Estimated by a model fitted to DFT

[estimated r2SCAN+rVV10] P213 cobalt monosilicide (110) grown on P63/mmc thulium(0001): work of separation W_sep = 3.85 J/m^2
[estimated r2SCAN+rVV10] Pbam PbZrO3(100) on R-3m NaYS2(10-14): work of separation W_sep = 0.76 J/m^2
[estimated r2SCAN+rVV10] Fd-3m SrPd2(100) grown on Pm-3m AuZn(111): work of separation W_sep = 2.61 J/m^2
[estimated r2SCAN+rVV10] P63/mmc Ti2AlN(0001) grown on Fm-3m calcium fluoride (111) (remark: this method failed a lab check: work of separation): work of separation W_sep = 0.76 J/m^2
[estimated r2SCAN+rVV10] I4/mmm Mn2Au(001) grown on F-43m cadmium sulfide (110) (remark: this method failed a lab check: work of separation): work of separation W_sep = 1.5 J/m^2
[estimated r2SCAN+rVV10] lead(001) on cuprous oxide (111) (cuprite structure) (remark: this method failed a lab check: a work of adhesion's change between two substrates): work of separation W_sep = 1.11 J/m^2
[estimated r2SCAN+rVV10] C2/m Pt3Si(10-1) grown on Im-3m iron(110): work of separation W_sep = 3.97 J/m^2
[estimated r2SCAN+rVV10] P-3m1 Ti2O(10-10) on Imm2 SrSi6N8(100) (remark: this method failed a lab check: work of separation): work of separation W_sep = 4.55 J/m^2
[estimated r2SCAN+rVV10] tantalum(110) on O-ended PtCoO2(0001) (delafossite structure) (remark: this method has passed no lab check, and failed one on pairs that react): work of separation W_sep = 5.25 J/m^2
[estimated r2SCAN+rVV10] I4/mcm TiSb2(101) on Fm-3m K2S(110) (remark: this method failed a lab check: work of separation): work of separation W_sep = 0.76 J/m^2
[estimated r2SCAN+rVV10] Pm-3m TiRu(100) grown on Cc copper germanium selenide (010) (remark: this method failed a lab check: work of separation): work of separation W_sep = 3.19 J/m^2
[estimated r2SCAN+rVV10] P63/m Nb3S4(10-10) grown on Fm-3m aluminum(111): work of separation W_sep = 1.58 J/m^2
[estimated r2SCAN+rVV10] Pm-3m ScPd3(100) grown on P41212 silica(001) (remark: this method failed a lab check: work of separation): work of separation W_sep = 2.32 J/m^2
[estimated r2SCAN+rVV10] Pnma tin selenide (100) grown on R-3m RbTmS2(10-14): work of separation W_sep = 0.63 J/m^2
[estimated r2SCAN+rVV10] Pnma Ni2Si(100) on I4/mmm TiAl3(101): work of separation W_sep = 4.31 J/m^2
[estimated r2SCAN+rVV10] P4/mmm TiAl(110) on I4/mcm Zr2Ni(101): work of separation W_sep = 2.99 J/m^2
[estimated r2SCAN+rVV10] Pm-3m niobium monoxide (100) grown on Pnnm calcium bromide (010) (remark: this method failed a lab check: work of separation): work of separation W_sep = 0.93 J/m^2
[estimated r2SCAN+rVV10] Pmn21 WTe2(001) on Pnma NiSi(011): work of separation W_sep = 0.65 J/m^2
[estimated r2SCAN+rVV10] Fm-3m palladium(100) grown on Pnnm calcium chloride (100) (remark: this method failed a lab check: work of separation): work of separation W_sep = 0.71 J/m^2
[estimated r2SCAN+rVV10] Pm-3m TaIr3(100) on F-43m InP(100) (remark: this method failed a lab check: work of separation): work of separation W_sep = 3.53 J/m^2
[estimated r2SCAN+rVV10] P63/mmc beryllium(0001) grown on R-3m gallium germanium telluride (0001) (remark: this method failed a lab check: work of separation): work of separation W_sep = 0.3 J/m^2
[estimated r2SCAN+rVV10] cobalt aluminide (110) on calcium oxide (001) (rock salt structure) (remark: this method failed a lab check: a work of adhesion's change between two substrates): work of separation W_sep = 0.89 J/m^2
[estimated r2SCAN+rVV10] P-62m tantalum nitride (10-10) grown on Pmc21 InGaN2(100) [wurtzite (11-20)] (remark: this method failed a lab check: work of separation): work of separation W_sep = 2.92 J/m^2
[estimated r2SCAN+rVV10] Pm-3m SrMg(110) grown on P63/mcm Zr5Al3C(10-10): work of separation W_sep = 1.94 J/m^2
[estimated r2SCAN+rVV10] TiN(001) on LiF(110) (rock salt structure) (remark: this method failed a lab check: a work of adhesion's change between two substrates): work of separation W_sep = 0.68 J/m^2
[estimated r2SCAN+rVV10] R-3 CaPtF6(01-12) on Fddd Ag2SeO4(001): work of separation W_sep = 0.61 J/m^2
[estimated r2SCAN+rVV10] I4/mcm Ta2Si(112) on Cmc21 Si2N2O(010) (remark: this method failed a lab check: work of separation): work of separation W_sep = 3 J/m^2
[estimated r2SCAN+rVV10] P6/mmm aluminum diboride (0001) grown on P63/mcm Zr5Si3(0001): work of separation W_sep = 3.52 J/m^2
[estimated r2SCAN+rVV10] Fm-3m indium monotelluride (111) grown on P-3m1 Ho2O2Se(01-11) (remark: this method failed a lab check: work of separation): work of separation W_sep = 0.59 J/m^2
[estimated r2SCAN+rVV10] P4/mmm TiAl(101) on Fm-3m CaSe(100) (remark: this method failed a lab check: work of separation): work of separation W_sep = 0.89 J/m^2
[estimated r2SCAN+rVV10] Fm-3m mercuric fluoride (110) grown on I4/mmm bismuth oxyselenide (103): work of separation W_sep = 1.21 J/m^2
[estimated r2SCAN+rVV10] P63/mmc Tc(0001) on Pm-3m KZnF3(110) (remark: this method failed a lab check: work of separation): work of separation W_sep = 0.94 J/m^2